| Compound | Functional | Remark | ΔE_f [eV atom⁻¹] |
|---|---|---|---|
| amorphous Si40Al35Ti25 oxide | ML-r2SCAN+rVV10 | a learned potential made the glass | -3.1 |